Machine-learning estimates, not calculations

Formula  Functional  Remark  Work of separation [J/m²]
I4/mmm TiAl3(101) on P63/mmc Pm(0001)  ML-r²SCAN+rVV10  -  2.69
RuAl(110)/RuO$_{2}$(100)  ML-r²SCAN+rVV10  this method has passed no lab check, and failed one on pairs that react  3.07
film of RhSi(100) (P2$_{1}$3) on Ba$_{2}$ZnN$_{2}$(001) (I4/mmm)  ML-r²SCAN+rVV10  this method failed a lab check: work of separation  1.17
Ag(001) on Ca-ended CaSnO3(010) (orthorhombic perovskite structure)  ML-r²SCAN+rVV10  this method failed a lab check: a work of adhesion's change between two substrates  0.75
Ag(001)/Nb$_{2}$C(0001)  ML-r²SCAN+rVV10  this method has passed no lab check, and failed one on pairs that react  3.17
film of Co$_{2}$AlSi$_{2}$(11-20) (P-3m1) on YBO$_{3}$(100) (Cmcm)  ML-r²SCAN+rVV10  this method failed a lab check: work of separation  1.26
film of AuZn(100) (Pm-3m) on MoSi$_{2}$(001) (I4/mmm)  ML-r²SCAN+rVV10  -  3.01
P42/mnm MnF2(101) on Fm-3m TbN(100)  ML-r²SCAN+rVV10  -  1.31
P-3m1 ThCu2P2(0001) on C2/c LaNbO4(22-1)  ML-r²SCAN+rVV10  -  0.84
film of TiB(001) (Pnma) on Ni$_{3}$Sn$_{4}$(100) (C2/m)  ML-r²SCAN+rVV10  -  3.4
film of PtGe$_{2}$(110) (Pnnm) on ZnTe(100) (F-43m)  ML-r²SCAN+rVV10  this method failed a lab check: work of separation  0.66
film of CoGe(110) (C2/m) on YZn(110) (Pm-3m)  ML-r²SCAN+rVV10  -  3.12
film of Al(100) (Fm-3m) on LuNiSb(110) (F-43m)  ML-r²SCAN+rVV10  this method failed a lab check: work of separation  2.03
film of FeSn(0001) (P6/mmm) on PbTe(111) (Fm-3m)  ML-r²SCAN+rVV10  this method failed a lab check: work of separation  0.7
film of CoSi(111) (P2$_{1}$3) on PtSi(100) (Pnma)  ML-r²SCAN+rVV10  -  3.84
P63/mcm Sc5Si3(0001) on P6322 Ni3N(0001)  ML-r²SCAN+rVV10  -  3.93